Throughout this document, values are a machine-learned model's estimates of what the named functional would produce, not calculations or measurements. Some random noise has been added.

What does surrogate HSE06 give for the neutral complex binding energy of the nearest-neighbour configuration of a single Pt interstitial and a single As atom replacing Ge in SiGe, ordered as zinc blende (the real alloy is random)? about 0.1 eV.
System: the TeP3V complex in Ge (Fd-3m); functional: surrogate HSE06; cluster binding energy (isolated neutral vacancy and dopants minus the neutral cluster): 6.93 eV.
The predicted pair dissociation energy (energy needed to split the neutral pair into isolated neutral defects) for F at a site normally held by Ge in the first coordination shell of a single Cu interstitial in germanium, using surrogate HSE06, is about 2.1 eV.
If you need the interstitial-to-cluster binding energy for Si containing the W_i defect attached to a vacancy decorated with two Zn on adjacent substitutional sites (remark: all defects neutral), surrogate HSE06 gives 2.72 eV.
Going by surrogate HSE06, the defect-defect binding energy for a complex of Na on the Si sublattice and substitutional Ca on the Ge site at nearest-neighbour separation in SiGe (F-43m) (remark: all defects neutral) should be 3.1 eV.
The entry for silicon containing an extra Cl atom between lattice sites and a substitutional Y atom as nearest neighbours records the surrogate HSE06 defect-pair binding energy (all species neutral, positive for attraction) as 2.3 eV.
At the surrogate HSE06 level, the defect-pair binding energy (all species neutral, positive for attraction) for the nearest-neighbour configuration of Ga substituting for Ge and H occupying one Si site in SiGe is 0.6 eV.
With the surrogate HSE06 functional, the interstitial-to-cluster binding energy for the complex formed when a single Ni interstitial joins a single Sn2V defect in silicon (remark: all defects neutral) works out to 2.55 eV.
We consider As on the Ge sublattice directly beside W substituting for Ge in SiGe, ordered as zinc blende (the real alloy is random), for which the surrogate HSE06 binding energy (energy released when two neutral defects form a neutral pair) is about 1.0 eV.
Surrogate HSE06 puts the defect-pair binding energy for germanium containing the Cr-on-Ge substitution and P substituting for Ge as nearest neighbours (remark: all defects neutral) at about 1.4 eV.
The binding energy of the added interstitial obtained with surrogate HSE06 for a single Pt interstitial bound to the Mg4V cluster in Ge (Fd-3m) (remark: all defects neutral) is 3.4 eV.
For the Na_i defect bound to the Bi4V cluster in Si (remark: all defects neutral), we find the surrogate HSE06 interstitial-to-cluster binding energy to be about 0.7 eV.
For an interstitial Nb atom trapped by a vacancy with two S on neighbouring lattice sites in Si (Fd-3m), the neutral-interstitial binding energy expected from surrogate HSE06 is 2.1 eV.
For the neutral-pair binding energy (positive when the pair is more stable than its separate neutral parts) of a defect pair in SiGe, ordered as zinc blende (the real alloy is random) with substitutional Pd on the Si site next to the C-on-Ge substitution, surrogate HSE06 yields 0.8 eV.
